{"formula": "platinum silicide/boron phosphide (001) stack", "xc": "ML-r2SCAN", "interfacial energy [J/m2]": 0.87}
{"formula": "cubic rubidium manganese fluoride (110) contacted by cubic SrTl (110)", "xc": "ML-r²SCAN+rVV10 with HSE06 band edges", "remark": "this method failed a lab check", "n-type Schottky barrier [eV]": 1.66}
{"formula": "Rb2LiAlH6", "sg": "R-3m", "case": "Mg on Li's site", "xc": "ML-HSE06", "remark": "further charges may be stable", "(+1/0) CTL above the VBM [eV]": 3.59}
{"formula": "Ag8RbSe", "sg": "Cmcm, #63", "xc": "ML-r²SCAN+rVV10", "E_f [eV per atom]": -0.12}
{"formula": "lead metastannate/Ba0.5Pb0.5SnO3 heterostructure on a (001) K0.5Ag0.5TaO3 substrate", "xc": "an ML model of a dielectric-dependent hybrid with spin–orbit coupling", "remark": "this method failed a lab check", "CBO (Ba0.5Pb0.5SnO3 − PbSnO3) [eV]": -0.37}
{"formula": "Sr3CeTh2As6", "sg": "C2/m", "xc": "ML-r²SCAN+rVV10", "estimated bandgap [eV]": 0.69}
{"formula": "(010) Ba6Ag2Au surface", "sg": "P21/c, #14", "xc": "ML-r2SCAN", "adsorption energy E_ads of N at the r2SCAN level [eV]": -1.14}
{"formula": "GaAs0.9375P0.0625/In0.6875Ga0.3125As heterostructure on a (001) GaAs substrate", "xc": "ML-HSE06 with spin–orbit coupling", "remark": "this method failed a lab check", "CBO (In0.6875Ga0.3125As − GaAs0.9375P0.0625) [eV]": -0.54}
{"formula": "(001) TbReCu surface", "sg": "Cmcm, #63", "xc": "ML-r2SCAN", "vacuum work function [eV]": 3.29}
{"formula": "amorphous Al45Te28Mg15Th12 oxide", "xc": "an ML model of a learned potential", "mass density [g/cm3]": 4.22}
{"formula": "Pb in the Ag matrix (T = 600 K)", "xc": "ML-r2SCAN", "ΔG_seg at grain boundaries [eV]": -0.30}
{"formula": "NbGa3/InGaP2 (110) stack", "xc": "ML-r²SCAN with HSE06 band edges", "remark": "this method failed a lab check", "n-type Schottky barrier [eV]": 0.79}
{"formula": "bilayer MnP2S6", "xc": "ML-r²SCAN+rVV10", "remark": "this method failed a lab check", "interlayer separation energy [J/m2]": 0.250}
{"formula": "V5Mo4Al", "sg": "P4/mmm, #123", "xc": "ML-r2SCAN", "shear modulus [GPa]": 73}
{"formula": "Sc3Tl3NiRuRh7", "sg": "Fm-3m, #225", "xc": "ML-r2SCAN", "shear modulus [GPa]": 60}
{"formula": "ZnInScON2", "sg": "Cc, #9", "xc": "ML-r2SCAN", "shear modulus [GPa]": 55}
{"formula": "Na3CeBr6", "sg": "C2", "xc": "ML-r²SCAN+rVV10", "valence-band hole effective mass [m₀]": 43}
{"formula": "Al4C3", "sg": "R-3m, #166", "case": "substitutional Ti impurity at the Al site (Ti_Al)", "xc": "ML-r²SCAN with HSE06 band edges", "remark": "further charges may be stable", "(+1/0) CTL above the VBM [eV]": 2.02}
{"formula": "Hf5Ga3/diamond (110) stack", "xc": "ML-r²SCAN with HSE06 band edges", "remark": "this method failed a lab check", "n-type Schottky barrier [eV]": 4.32}
{"formula": "PtSe2", "sg": "P-3m1, #164", "case": "neutral Pt monovacancy (V_Pt), at the Pt-rich extreme", "xc": "ML-r²SCAN+rVV10", "formation energy [eV]": 3.36}
{"formula": "CaCuAu", "sg": "Pmma, #51", "case": "neutral Cu monovacancy (V_Cu), at the Cu-rich extreme", "xc": "ML-r2SCAN", "formation energy [eV]": 0.37}
{"formula": "zirconium monogermanide/zinc telluride (001) stack", "xc": "ML-r2SCAN", "interfacial energy [J/m2]": 0.59}
{"formula": "Hf5CrC3N2", "sg": "Amm2, #38", "xc": "ML-r2SCAN", "plasma frequency [eV]": 2.89}
{"formula": "amorphous Ge0.9Mg0.1O1.9 on monolayer MoS2", "xc": "ML-r²SCAN with hybrid band edges", "remark": "a learned potential made the glass; this method failed a lab check", "CBO (Ge0.9Mg0.1O1.9 minus MoS2) [eV]": 0.69}
{"formula": "NbC on Si(001)", "xc": "ML-r²SCAN with HSE06 band edges", "remark": "this method failed a lab check", "n-type Schottky barrier [eV]": 0.38}
{"formula": "amorphous Sb11Te78Se11", "xc": "ML-r²SCAN+rVV10", "remark": "a learned potential made the glass", "mass density [g/cm3]": 5.71}
{"formula": "amorphous Zr46Y35Al19 oxide", "xc": "ML-r²SCAN+rVV10", "remark": "a learned potential made the glass", "E-modulus [GPa]": 131}
{"formula": "InP", "sg": "F-43m, #216", "case": "interstitial Mg (Mg_i)", "xc": "an ML model of the study of a defect (r²SCAN, against HSE06's band edges)", "remark": "further charges may be stable", "defect formation energy (DFE) with EF at the center of the band gap, under defect-favoring growth conditions [eV]": 1.11}
{"formula": "Sr3LaInS6", "sg": "R-3c", "xc": "ML-r²SCAN+rVV10", "remark": "without LO-TO splitting", "highest-frequency Γ mode without LO–TO splitting [cm^-1]": 313}
{"formula": "Al3Ba on amorphous ZrO2", "xc": "ML-r2SCAN", "remark": "a learned potential made the glass; this method failed a lab check", "WF_eff [eV]": 3.57}
{"formula": "SrSn0.25Ti0.75O3/KNb0.5Sb0.5O3 heterostructure on a (001) SrTiO3 substrate", "xc": "an ML model of a dielectric-dependent hybrid with spin–orbit coupling", "remark": "this method failed a lab check", "CBO (KNb0.5Sb0.5O3 − SrSn0.25Ti0.75O3) [eV]": 0.63}
{"formula": "P-AuBr (001) on cubic potassium bromide (100)", "xc": "ML-r²SCAN+rVV10 with HSE06 band edges", "VBO (AuBr − KBr) [eV]": 0.94}